About these data: all values are estimated by a machine-learned model of the named method and are neither calculated nor measured. Some random noise has been added.

We consider polar orthorhombic HfO2 containing Ta at an interstitial site and C substituting for Hf as nearest neighbours, for which the ML-predicted HSE06 pair binding energy (energy of the isolated neutral defects minus that of the neutral pair) is 5.29 eV.
The ML-predicted r2SCAN prediction for the best-site segregation energy (interface minus semiconductor interior) of Sn at a site normally held by Si at the interface that SiGe(110) forms with VGe2 (remark: an idealized interface) is -0.4 eV.
The defect binding energy (pair and separate parts all uncharged, positive means bound) that ML-predicted HSE06 assigns to Au occupying one Ge site immediately neighbouring Na occupying one Ge site in germanium is 1.3 eV.
The ML-predicted HSE06 prediction for the defect-defect binding energy of a single Ru atom replacing Ga immediately neighbouring Ca on the In sublattice in InGaAs2 (P-4m2) (remark: all defects neutral) is 0.5 eV.
Within ML-predicted r2SCAN+rVV10, the film-substrate work of separation (including relaxation, with the impurity remaining on the surface where it is more stable) for a film of Nb(110) on HfSiO4(101) (zircon structure) with an amount of O equivalent to 1.05 ML at the interface (remark: this method failed a lab check: a work of adhesion's change between two substrates) comes to 1.5 J/m².
[ML-predicted r2SCAN] The best-site segregation energy for substitutional N on the Ge site placed at the Ta-on-Ge(001) interface (remark: an idealized interface) is -4.23 eV.
